Values estimated by a neural network

amorphous Si72Ta21B7 oxynitride with 59% N; ML-r²SCAN with HSE06's shift (remark: a learned potential made the glass; this method failed a lab check); predicted E_Tauc: 3.58 eV
amorphous zirconium aluminum boron oxynitride (Zr0.49Al0.46B0.05O1.062N0.455); ML-r²SCAN with HSE06's shift (remark: a learned potential made the glass; this method failed a lab check); predicted E_Tauc: 3.75 eV
a-Ca0.84Ti0.1Ta0.06Ox; ML-r²SCAN with HSE06's shift (remark: a learned potential made the glass; this method failed a lab check); predicted E_Tauc: 4.59 eV
a-Si0.73Ge0.13P0.11Mg0.03O2.02; ML-r²SCAN with HSE06's shift (remark: a learned potential made the glass; this method failed a lab check); predicted E_Tauc: 6.16 eV
a-Ti0.88Ga0.12Ox; ML-r²SCAN with HSE06's shift (remark: a learned potential made the glass; this method failed a lab check); predicted E_Tauc: 4.03 eV
a-S0.48Ge0.34Te0.18; ML-r²SCAN with HSE06's shift (remark: a learned potential made the glass; this method failed a lab check); predicted E_Tauc: 1.23 eV
amorphous Hf52Y33K15 oxynitride with 32% N; ML-r²SCAN with HSE06's shift (remark: a learned potential made the glass; this method failed a lab check); predicted E_Tauc: 3.54 eV
a-Si0.93Ba0.07Ox; ML-r²SCAN with HSE06's shift (remark: a learned potential made the glass; this method failed a lab check); predicted E_Tauc: 7.01 eV
a-As0.38Sb0.29Se0.28S0.05; ML-r²SCAN with HSE06's shift (remark: a learned potential made the glass; this method failed a lab check); predicted E_Tauc: 0.84 eV
amorphous Zr70Se23Ge7 oxide; ML-r²SCAN with HSE06's shift (remark: a learned potential made the glass; this method failed a lab check); predicted E_Tauc: 4.69 eV
amorphous Hf48Si47Ta5 oxide; ML-r²SCAN with HSE06's shift (remark: a learned potential made the glass; this method failed a lab check); predicted E_Tauc: 5.65 eV
a-Se0.77Te0.23; ML-r²SCAN with HSE06's shift (remark: a learned potential made the glass; this method failed a lab check); predicted E_Tauc: 1.03 eV
amorphous Ge82Se18 oxide; ML-r²SCAN with HSE06's shift (remark: a learned potential made the glass; this method failed a lab check); predicted E_Tauc: 4.73 eV
a-Ge0.58Se0.17Te0.14Ni0.11; ML-r²SCAN with HSE06's shift (remark: a learned potential made the glass; this method failed a lab check); predicted E_Tauc: 0.61 eV
amorphous In36As8Ge12S44; ML-r²SCAN with HSE06's shift (remark: a learned potential made the glass; this method failed a lab check); predicted E_Tauc: 0.91 eV
a-P0.58Si0.42O2.29; ML-r²SCAN with HSE06's shift (remark: a learned potential made the glass; this method failed a lab check); predicted E_Tauc: 7.58 eV
(TiO2)0.589(HfO2)0.2(WO3)0.158(La2O3)0.053 glass; ML-r²SCAN with HSE06's shift (remark: a learned potential made the glass; this method failed a lab check); predicted E_Tauc: 4.08 eV
amorphous Ti52Co34Lu14 oxide; ML-r²SCAN with HSE06's shift (remark: a learned potential made the glass; this method failed a lab check); predicted E_Tauc: 3.99 eV
amorphous silicon boron strontium oxynitride (Si0.53B0.27Sr0.2O1.295N0.247); ML-r²SCAN with HSE06's shift (remark: a learned potential made the glass; this method failed a lab check); predicted E_Tauc: 5.75 eV
a-Te0.5Ti0.27Ta0.23O2.12; ML-r²SCAN with HSE06's shift (remark: a learned potential made the glass; this method failed a lab check); predicted E_Tauc: 3.74 eV
a-Se0.68Ge0.13S0.1As0.09; ML-r²SCAN with HSE06's shift (remark: a learned potential made the glass; this method failed a lab check); predicted E_Tauc: 1.74 eV
a-Sr0.56Hf0.23Bi0.21O1.33; ML-r²SCAN with HSE06's shift (remark: a learned potential made the glass; this method failed a lab check); predicted E_Tauc: 3.65 eV
amorphous Ti65La23N12 oxide; ML-r²SCAN with HSE06's shift (remark: a learned potential made the glass; this method failed a lab check); predicted E_Tauc: 4.05 eV
amorphous zirconium silicon niobium oxynitride (Zr0.57Si0.35Nb0.08O1.458N0.388); ML-r²SCAN with HSE06's shift (remark: a learned potential made the glass; this method failed a lab check); predicted E_Tauc: 3.75 eV